A fitted model's guesses.

intermetallic La₅Ni₄ [C2/m], La vacancy hopping, path: the easiest | ML-r²SCAN on a learned potential's paths | activation energy for migration 0.5 eV
potassium gold terbium telluride (K₂Au₂TbTe₄) [C2/m] | ML-r²SCAN+rVV10 | ΔHf -1.0 eV atom⁻¹
intermetallic Cs₃Au₃Bi₂ [C2/c] | ML-r2SCAN | estimated band gap Eg 1.3 eV
bismuth oxide (BiO₂) [C2/m], (11-1)-oriented surface, from the bulk band edges | ML-HSE06 | ionization potential (IP) 6.5 eV
tetragonal Ca₄As₂O(101) with an α-Ta(110) overlayer | ML-r²SCAN+rVV10 with HSE06 band edges (remark: this method failed a lab check) | electron Schottky barrier 0.1 eV
ordered SrZn₂Mo₀.₇₅W₀.₂₅N₄ [P4₁2₁2] | ML-r2SCAN | ΔHf -0.6 eV atom⁻¹
amorphous Al65Si20Ti15 oxide | ML-r²SCAN+rVV10 (remark: a learned potential made the glass) | elastic modulus 129 GPa
Bi₃O₂Se₃ [P222₁] | ML-r2SCAN | optical dielectric constant 12
cesium silver iron fluoride (Cs₂AgFeF₆) [Fm-3m] | ML-r²SCAN+rVV10, without spin-orbit coupling, averaged at 300 K, over all directions | average effective mass of holes 1.4 m_e
dysprosium calcium sulfide (Dy₂CaS₄) [Pnma] | ML-r2SCAN | ΔHf -2.4 eV atom⁻¹
lithium titanium sulfide (Li₂TiS₃) [C2/m], Bi replacing S, in the growth that favours it most | ML-r²SCAN+rVV10 with HSE06 band edges (remark: further charges may be stable) | formation energy ΔEf with the Fermi level at the center of the bandgap 2.0 eV
amorphous Hf54Si33Zr13 oxynitride with 47% N | ML-r²SCAN+rVV10 (remark: a learned potential made the glass) | elastic modulus 152 GPa